ML-r2SCAN gives the (10-2) facet of Mn(IO3)2 [P2_1] an E_vac − E_VBM of 5.61 eV.
ML-r2SCAN gives the (010) surface of La10ZnSi7N20 [Cmce] an E_vac − E_VBM of 2.69 eV.
ML-r2SCAN predicts that the (001) surface of HgIn4O7 [C2/c] has an E_vac − E_VBM of 6.72 eV.
ML-r2SCAN predicts that the (001) facet of TlSr2Nb3O10 [P4/mmm] has an E_vac − E_VBM of 6.06 eV.
ML-r²SCAN+U predicts that the (120) facet of BiFeO3 [Pnma] has an E_vac − E_VBM of 5.51 eV.
ML-r²SCAN+rVV10 predicts that the (001) facet of Sr2Lu(FeO3)2Cl [P2_1/m] has an E_vac − E_VBM of 5.39 eV.
ML-r2SCAN gives the (20-1) facet of C3H7O8Yb [Cm] an E_vac − E_VBM of 6.89 eV.
ML-r2SCAN gives the (110) surface of Na2ThNpN4 [I4mm] an E_vac − E_VBM of 2.75 eV.
ML-r²SCAN+D4 predicts that the (001) facet of ZnP2Se2S2 [Pnma] has an E_vac − E_VBM of 5.66 eV.
ML-r2SCAN gives the (311) surface of Ba2BiRuO6 [Fm-3m] an E_vac − E_VBM of 3.85 eV.
ML-r2SCAN predicts that the (001) facet of Zn2Se3S [P2_1] has an E_vac − E_VBM of 5.37 eV.
ML-r2SCAN predicts that the (230) surface of Ba2Si5N8 [Pmn21] has an E_vac − E_VBM of 4.30 eV.
ML-r2SCAN predicts that the (110) facet of ScTaO4 [I4_1] has an E_vac − E_VBM of 7.67 eV.
ML-r2SCAN gives the (12-32) surface of Al3RhS6 [R-3] an E_vac − E_VBM of 6.03 eV.
ML-r2SCAN predicts that the (11-20) facet of ZnCdTe2 [P3m1] has an E_vac − E_VBM of 5.51 eV.
ML-r2SCAN predicts that the (010) surface of Ba4InAsO8 [Cmmm] has an E_vac − E_VBM of 3.21 eV.
ML-r2SCAN predicts that the (11-3) surface of Gd(SH)S [P21/m] has an E_vac − E_VBM of 5.88 eV.
ML-r2SCAN gives the (10-10) facet of InGa3N4 [P6_3mc] an E_vac − E_VBM of 5.49 eV.
ML-r²SCAN+rVV10 gives the (104) facet of SbBrCl4 [P4/nmm] an E_vac − E_VBM of 7.64 eV.
ML-r²SCAN+rVV10 gives the (010) facet of Be5Sb2Te4 [Pnma] an E_vac − E_VBM of 4.98 eV.
ML-r2SCAN gives the (010) facet of BSmGaAlO6 [Pc] (remark: 4f levels left out) an E_vac − E_VBM of 6.52 eV.
ML-r2SCAN predicts that the (211) facet of Zn32O16TeS15 [I-4] has an E_vac − E_VBM of 5.95 eV.
ML-r2SCAN gives the (101) facet of CaAg2P4O12 [P4/nbm] an E_vac − E_VBM of 6.34 eV.
ML-r²SCAN+U gives the (010) facet of K2NiMo2P3O15 [Cmc2_1] an E_vac − E_VBM of 4.66 eV.